ML-r2SCAN gives Ca2CoPt6Sn [P2_1/c] a plasma frequency along the direction where it is lowest of 2.4 eV.